Machine-learning estimates, not calculations

{"compound": "P4/mmm BaNb4O6(100) on Fm-3m NaBr(100)", "method": "ML-r2SCAN+rVV10", "remark": "this method failed a lab check: work of separation", "work of separation per unit area [J m-2]": 0.81}